- Y4Se5S [C2/m], at 300 K: ML-r²SCAN+rVV10 κ_L (isotopically pure) 2.93 W m-1 K-1
- Bi5Sb15S18O12 [P-1, No. 2], T = 300 K: ML-DFT (r2SCAN) κ_L (isotopically pure) 0.83 W m-1 K-1